Machine-learning estimates, not calculations

MgTiO₃(011̄2)/ScAl₃N₄(010) [wurtzite (11-20)] by ML-r2SCAN+rVV10 → separation work 2.84 J m-2